Approximate values: calculated results with some random noise added.

The ΔE_seg per defect obtained with approximate r2SCAN meta-GGA for a (10-11) grain boundary in Ru with C in hole 1 and O in hole 3 is -0.74 eV.
We consider a Σ5(310) grain boundary in Cu with S in hole 1 and O for its roomy atom, for which the approximate r²SCAN (Ansatz, relaxing) ΔE_seg per defect is about -1.0 eV.
The short answer is that the approximate LDA (Quantum ESPRESSO, on a learned potential's structure) ΔE_seg per defect for the Mo Σ5(310) grain boundary with S at interstitial site 3 is -2.28 eV.
For reference, the approximate r²SCAN (VASP, on a learned potential's structure, cutoff ev: 450, mesh ang: 32, semicore: True) ΔE_seg per defect for a (10-12) Ru GB with S solute in interstitial void 1 is about -1.3 eV.
Within the approximate LDA (VASP, on a learned potential's structure, mesh ang: 32) approximation, the ΔE_seg per defect for the C-doped Mo Σ13(510) GB (interstitial site 1) takes the value about -2.32 eV.
